| formula | space group | functional | ionization energy [eV] |
|---|---|---|---|
| (20-1) NiBi2S4 surface | C2/m, no. 12 | ML-r2SCAN | 5.1 |